the Na2O (111)–Ga (010) interface was studied in ML-r²SCAN+rVV10 (remark: this method failed a lab check), where its ideal work of separation equals 0.46 J/m^2.
Within ML-r2SCAN meta-GGA, yttrium aluminum chromium sulfide (Y2AlCrS6) (space group R3) is found to have an estimated E_gap of 1.65 eV.
Within ML-r²SCAN, quasi-harmonic to first order, niobium silver bismuth selenide (Nb4Ag5BiSe9) (space group P-3m1) is found to have an αV/3 at 300 K (r2SCAN) of 12.9 10⁻⁶/K.
NiMn2(PO4)2 (space group P-1) (at 300 K) was studied in ML-r²SCAN+U, where its lattice thermal conductivity κl in the absence of isotopic disorder equals 5.1 W/(m K).
Ca2PdSn5 (space group P-3) was studied in ML-r²SCAN+rVV10, where its incompressibility equals 55 GPa.
Within ML-r2SCAN meta-GGA, copper rhenium selenide (CuReSe4) (space group I41cd) is found to have a hole eff. mass of 1.34 m₀.
Within ML-r²SCAN with HSE06 band edges, chromium incorporated on the gallium sublattice (CrGa) in lanthanum gallium nitride (La2GaN3) (space group C2/c) (remark: further charges may be stable) is found to have a transition level ε(0/+) measured from the VBM of 2.21 eV.
Within ML-r²SCAN+rVV10, potassium cesium thallium chloride (K2CsTlCl6) (space group P21/c) is found to have a hole eff. mass of 14.3 m₀.
Within ML-r²SCAN and r²SCAN+rVV10, InCl2 (indium(II) chloride) (space group Pnna) is found to have a static εr of 14.6.
Within ML-r²SCAN+rVV10, cubic CsAu (110) grown on orthorhombic SrSn (010) (remark: this method failed a lab check) is found to have an ideal work of separation of 0.67 J/m^2.
amorphous HfO2 covered by crystalline TaScN2, interfacial oxygen 2 nm⁻² was studied in ML-r2SCAN meta-GGA (remark: a learned potential made the glass), where its work of separation W_sep without relaxation equals 3.99 J/m^2.
Within ML-r²SCAN+rVV10, the Si-terminated W5Si3 (110)–Cd (0001) interface (remark: this method failed a lab check) is found to have an ideal work of separation of 1.32 J/m^2.